Properties predicted by machine learning (not simulated directly)

Pt(001) on N-ended Ta2N(11−21) (ε-Fe2N structure) was studied in ML-r2SCAN+rVV10 (remark: this method failed a lab check), where its work of separation W$_{sep}$ equals 3.49 J m-2.

the Ca(111)/TiSi$_{2}$(001) (C54 type) interface was studied in ML-r2SCAN+rVV10 (remark: this method failed a lab check), where its work of separation W$_{sep}$ equals 1.91 J m-2.

Within ML-r2SCAN+rVV10, the Sn(100)/X1 oxyorthosilicate-structured La$_{2}$SiO$_{5}$(100) interface (remark: this method failed a lab check) is found to have a work of separation W$_{sep}$ of 0.70 J m-2.

the CuZn(110)/antifluorite-structured Li$_{2}$O(111) interface was studied in ML-r2SCAN+rVV10 (remark: this method failed a lab check), where its work of separation W$_{sep}$ equals 0.53 J m-2.

Within ML-r2SCAN+rVV10, Au(111) on TiAl-ended Ti3AlC(111) (antiperovskite structure) (remark: this method failed a lab check) is found to have a work of separation W$_{sep}$ of 3.99 J m-2.

Within ML-r2SCAN+rVV10, Os(0001) on Hf-ended SrHfO3(010) (orthorhombic perovskite structure) (remark: this method failed a lab check) is found to have a work of separation W$_{sep}$ of 1.61 J m-2.

the Pt$_{3}$Sn(111)/Ti-terminated aluminium diboride-structured TiB$_{2}$(0001) interface was studied in ML-r2SCAN+rVV10 (remark: this method failed a lab check), where its work of separation W$_{sep}$ equals 5.15 J m-2.

the Sr(111)/rhombohedral MoB2-structured MoB$_{2}$(10−14) interface was studied in ML-r2SCAN+rVV10 (remark: this method failed a lab check), where its work of separation W$_{sep}$ equals 2.31 J m-2.

Within ML-r2SCAN+rVV10, the Al(111)/rutile-structured SnO$_{2}$(110) interface (remark: this method failed a lab check) is found to have a work of separation W$_{sep}$ of 1.83 J m-2.

the Zr(0001)/matlockite-structured LaOBr(001) interface was studied in ML-r2SCAN+rVV10 (remark: this method failed a lab check), where its work of separation W$_{sep}$ equals 0.75 J m-2.

Within ML-r2SCAN+rVV10, the Zn(0001)/rock salt-structured HfN(001) interface (remark: this method failed a lab check) is found to have a work of separation W$_{sep}$ of 1.84 J m-2.

Within ML-r2SCAN+rVV10, the Cd(0001)/rock salt-structured NbC(001) interface (remark: this method failed a lab check) is found to have a work of separation W$_{sep}$ of 1.09 J m-2.

Within ML-r2SCAN+rVV10, the CuAu(101)/TiSi-terminated Mn5Si3-structured Ti$_{5}$Si$_{3}$(10−11) interface (remark: this method failed a lab check) is found to have a work of separation W$_{sep}$ of 2.99 J m-2.

Within ML-r2SCAN+rVV10, Pb(111) on LiCl(001) (rock salt structure) (remark: this method failed a lab check) is found to have a work of separation W$_{sep}$ of 0.24 J m-2.

the Fe(110)/trigonal boria-structured B$_{2}$O$_{3}$(01−11) interface was studied in ML-r2SCAN+rVV10 (remark: this method failed a lab check), where its work of separation W$_{sep}$ equals 0.71 J m-2.

Within ML-r2SCAN+rVV10, Li(110) on TaSi2(0001) (C40 structure) (remark: this method failed a lab check) is found to have a work of separation W$_{sep}$ of 2.08 J m-2.

the Ru(0001)/CuAl2-structured W$_{2}$B(101) interface was studied in ML-r2SCAN+rVV10 (remark: this method failed a lab check), where its work of separation W$_{sep}$ equals 5.51 J m-2.

Within ML-r2SCAN+rVV10, the Ag(001)/scheelite-structured SrMoO$_{4}$(001) interface (remark: this method failed a lab check) is found to have a work of separation W$_{sep}$ of 0.52 J m-2.

Within ML-r2SCAN+rVV10, the Au(111)/monazite-structured LaPO$_{4}$(001) interface (remark: this method failed a lab check) is found to have a work of separation W$_{sep}$ of 0.55 J m-2.

Within ML-r2SCAN+rVV10, the Ca(111)/matlockite-structured LaOCl(001) interface (remark: this method failed a lab check) is found to have a work of separation W$_{sep}$ of 0.41 J m-2.

the CoAl(110)/Al-terminated γ-LiAlO2-structured LiAlO$_{2}$(101) interface was studied in ML-r2SCAN+rVV10 (remark: this method failed a lab check), where its work of separation W$_{sep}$ equals 1.64 J m-2.

Within ML-r2SCAN+rVV10, Rh(111) on MgF2(110) (rutile structure) (remark: this method failed a lab check) is found to have a work of separation W$_{sep}$ of 0.64 J m-2.

Within ML-r2SCAN+rVV10, the Mo(110)/Ti-terminated 312 MAX-structured Ti$_{3}$SiC$_{2}$(0001) interface (remark: this method failed a lab check) is found to have a work of separation W$_{sep}$ of 5.01 J m-2.

the Os(0001)/Sr-terminated orthorhombic perovskite-structured SrZrO$_{3}$(010) interface was studied in ML-r2SCAN+rVV10 (remark: this method failed a lab check), where its work of separation W$_{sep}$ equals 0.99 J m-2.